Estimated by a model fitted to DFT

When the Sn(100)–Ni₂Si(101) interface is calculated with ML-r²SCAN+rVV10 (remark: this method has passed no lab check, and failed one on pairs that react), the interfacial cleavage energy is 2 J/m². When F-43m NbRuSb(110) on Fm-3m LiI(100) is calculated with ML-r²SCAN+rVV10, the work of separation (WoS) is 0.8 J/m². When a hexagonal Pd₂Si(0001)/hexagonal CuScO₂(101̄0) stack is calculated with ML-r²SCAN+rVV10 (remark: this method failed a lab check: work of separation), the work of separation (WoS) is 1.2 J/m². When a cubic TaN(100)/orthorhombic Cs₂S₃(010) stack is calculated with ML-r²SCAN+rVV10 (remark: this method failed a lab check: work of separation), the work of separation (WoS) is 0.6 J/m². We ran ML-r²SCAN+rVV10 on a cubic Co₂MnSi(110)/orthorhombic NdRhO₃(001) stack (remark: this method failed a lab check: work of separation) and found that its work of separation (WoS) is 2.9 J/m². When Cmcm Fe3Al2Si4(001) on Fd-3m C(110) is calculated with ML-r²SCAN+rVV10 (remark: this method failed a lab check: work of separation), the work of separation (WoS) is 4.4 J/m². We ran ML-r²SCAN+rVV10 on the Au(111)–CaWO₄(112) interface (remark: this method failed a lab check: a work of adhesion's change between two substrates) and found that its interfacial cleavage energy is 0.5 J/m². When a TaN(112̄0) (P6̄m2)/cubic PtAl(111) stack is calculated with ML-r²SCAN+rVV10, the work of separation (WoS) is 3.5 J/m².